Machine-learning estimates, not calculations

NbAs(001)/ZnSe(100) by estimated r2SCAN+rVV10 (remark: this method failed a lab check: work of separation) → work of separation 1.8 J/m²
Pm-3m FeNi3(110) on Fd-3m Lu2Sn2O7(110) by estimated r2SCAN+rVV10 (remark: this method failed a lab check: work of separation) → work of separation 2 J/m²
BaO(100)/InGa3N4(010) [wurtzite (11-20)] by estimated r2SCAN+rVV10 → work of separation 1.7 J/m²
TaO2(101)/Sb2TeSe2(0001) by estimated r2SCAN+rVV10 (remark: this method failed a lab check: work of separation) → work of separation 1 J/m²
P4/nmm LaOBr(001) on R-3m RbPrSe2(10-11) by estimated r2SCAN+rVV10 → work of separation 0.2 J/m²
Ti2N(110)/Be(10-10) by estimated r2SCAN+rVV10 → work of separation 4.4 J/m²
Ni2In3(10-10)/YbHg(110) by estimated r2SCAN+rVV10 → work of separation 2.3 J/m²
Ti2C(100)/CuAl2(211) by estimated r2SCAN+rVV10 → work of separation 2.9 J/m²